# A fitted model's guesses for possibly hypothetical materials

When SmFeP in P6<sub>3</sub>/mmc is calculated with ML-DFT (r2SCAN), the bulk modulus is 99 GPa.
We ran an ML model of a learned potential on amorphous Se77Al23 oxynitride with 40% N and found that its density is 3.69 g/cm³.
When a fluorine-on-chlorine antisite in Gd<sub>2</sub>NFCl<sub>2</sub> in Ibam is calculated with an ML model of the study of a defect (r²SCAN, against HSE06's band edges) (remark: further charges may be stable), the defect's formation energy in mid-gap, under the growth that favours it is 0.71 eV.
When the Sc<sub>2</sub>TaPt<sub>9</sub> (101) surface in P4/mmm is calculated with ML-RPBE, the adsorption energy of Cl by RPBE is -1.55 eV.
We ran ML-DFT (r2SCAN) on SiBW2Au3O10 in R-3 and found that its static permittivity is 12.2.
When Mn<sub>14</sub>Cr<sub>8</sub>Fe<sub>7</sub>N<sub>8</sub> in P1 is calculated with ML-DFT (r2SCAN), the resistivity at 300 K is 121 μΩ cm.
When Na2PWN4 in Pc is calculated with ML-hybrid DFT (HSE06), the predicted band gap is 1.29 eV.
When YZn12 on ZnO(000-1) is calculated with ML-r²SCAN with HSE06 band edges (remark: this method failed a lab check), the electron barrier is 0.04 eV.
We ran ML-r²SCAN+rVV10 on a cubic TaN(100)/TbZn(100) junction, fit 4 (remark: this method failed a lab check) and found that its work of separation is 2.55 J/m².
We ran ML-DFT (r2SCAN) on the (10-10) surface of GaCo4Ir4 in P3 and found that its surface energy is 2.15 J/m².
We ran ML-r²SCAN with HSE06's shift on a-Ta<sub>0.85</sub>Zr<sub>0.15</sub>O<sub>2.43</sub> (remark: a learned potential made the glass; this method failed a lab check) and found that its predicted Tauc gap is 4.68 eV.
When MoP<sub>2</sub>O<sub>7</sub> in C2 is calculated with ML-r²SCAN+U, with HSE06's ε∞, the static permittivity is 7.8.
When amorphous Ti37Al36Zr27 oxide is calculated with ML-DFT (r2SCAN) (remark: a learned potential made the glass), the static dielectric constant is 19.3.
When amorphous Zr48Bi25Pb16Ti11 oxide is calculated with ML-r²SCAN+rVV10 (remark: a learned potential made the glass), the density is 6.60 g/cm³.
We ran ML-r²SCAN+rVV10 on amorphous silicon-hydrogen (89 at.% Si and 11 at.% H, density 2.482 g/cm³) (remark: a learned potential made the glass) and found that its formation energy is 0.28 eV/atom.
When the (210) surface of CaPu4Au2 in P42/mnm is calculated with ML-DFT (r2SCAN), the work function is 3.01 eV.